Surrogate-model predictions

According to surrogate r²SCAN+rVV10, P6322 Ni3N(0001) covered by Pnma NiGe(101) has a work of separation of 3.9 J m-2.

At the surrogate r²SCAN+rVV10 level, Pm-3m ThRh3(100) on P-421m BaTe3(001) (remark: this method failed a lab check: work of separation) shows a work of separation of 2.8 J m-2.

At the surrogate r²SCAN+rVV10 level, Mg(0001)/HfSiO4(101) (zircon type) (remark: this method failed a lab check: a work of adhesion's change between two substrates) shows a work of separation of 1.3 J m-2.

According to surrogate r²SCAN+rVV10, Pm-3m Ti3AlC(100) covered by Pm-3n V3Sn(110) has a work of separation of 4.4 J m-2.

According to surrogate r²SCAN+rVV10, Fm-3m RbI(100) covered by P4/mbm V3B2(100) (remark: this method failed a lab check: work of separation) has a work of separation of 0.8 J m-2.

According to surrogate r²SCAN+rVV10, Cmcm ZrSi(010) covered by P4/mmm FePd(001) has a work of separation of 5 J m-2.

According to surrogate r²SCAN+rVV10, Pm-3m VIr3(100) covered by I4/mmm In(101) has a work of separation of 3.6 J m-2.

According to surrogate r²SCAN+rVV10, P6/mmm AlB2(0001) covered by Pm-3m PrB6(111) has a work of separation of 2.5 J m-2.

At the surrogate r²SCAN+rVV10 level, I4/mmm Pt2Si(100) covered by I4/mmm SrGa4(112) shows a work of separation of 2.2 J m-2.

According to surrogate r²SCAN+rVV10, Pnma TiSi(110) covered by P63/mmc Cd(10-10) has a work of separation of 1.7 J m-2.

At the surrogate r²SCAN+rVV10 level, Ga(010)/Mo2B(101) (CuAl2 type) (remark: this method has passed no lab check, and failed one on pairs that react) shows a work of separation of 3.6 J m-2.

According to surrogate r²SCAN+rVV10, Im-3m Mo(100) covered by I41md NbP(001) has a work of separation of 4.4 J m-2.